# Machine-learning estimates for real and hypothetical materials

Crystal & Space group & Case & Theory & Remark & Acceptor ionization energy (0/-1) [eV] \\
\hline
monoclinic Si₃As₂S₃ & P2₁/c & Va_Si & ML-r2SCAN+rVV10 with HSE06 band edges & further charges may be stable & 1.33 \\
triclinic NbS₃ (niobium trisulfide) & P-1 & N_S & ML-HSE06 & further charges may be stable & 0.94 \\
hexagonal Hf₃N₄ (hafnium(IV) nitride) & P6₃/m & Ir_N & ML-r2SCAN with HSE06 band edges & further charges may be stable & 2.06 \\
triclinic Bi₃NaO₆ & P-1 & Oᵢ & ML-r2SCAN with HSE06 band edges & further charges may be stable & 1.02 \\
rhombohedral In₂Ta₄O₁₁ & R-3c & In_O & ML-DD-RSH-CAM & further charges may be stable & 1.66 \\
SrSb2B2O7 & R32 & Si on Sb's site & ML-DD-RSH-CAM & further charges may be stable & 3.51 \\
tetragonal SrCa(O₂)₂ & P4/ncc & Va_Sr & ML-HSE06 & further charges may be stable & 0.77 \\
tetragonal Al₂Sn(BO₃)₂F₂ & I4₁/amd & P_Sn & ML-HSE06 & further charges may be stable & 3.95 \\
cubic NbRuSb & F-43m & Sn_Sb & ML-r2SCAN with HSE06 band edges & further charges may be stable & 0.00 \\
Zn2P2O6 & C2/m & P vacancy & ML-r2SCAN+rVV10 with HSE06 band edges & further charges may be stable & 1.88 \\
monoclinic CdAu₂F₈ & P2₁/c & Va_F & ML-DD-RSH-CAM & further charges may be stable & 6.40 \\
monoclinic SrYF₅ & C2/c & O_F & ML-HSE06 & further charges may be stable & 3.98 \\
BaSb2B2O7 & R32 & Be on B's site & ML-r2SCAN with HSE06 band edges & further charges may be stable & 0.70 \\
cubic La₂O₃ (lanthanum(III) oxide) & Ia-3 & Va_O & ML-DD-RSH-CAM & further charges may be stable & 5.60 \\
orthorhombic YGaO₃ & Pnma & Cr_Ga & ML-r2SCAN with HSE06 band edges & further charges may be stable & 5.47 \\
monoclinic Mg₂P₂O₇ (magnesium diphosphate) & C2/m & Va_Mg & ML-HSE06 & further charges may be stable & 1.12 \\